Estimated by a model fitted to DFT

Crystal & System & Functional & Result \\
\hline
4H-SiC & (B_C–Sn_Si) defect complex & surrogate hybrid DFT (HSE06) & Eb (Fermi energy at the conduction band edge, positive means attraction) 0.1 eV \\
monoclinic HfO2 & (Si_O–V_O) defect complex & surrogate hybrid DFT (HSE06) & Eb ((Si_O-V_O)[6+] from Si_O[4+] + V_O[2+], positive means attraction) -0.51 eV \\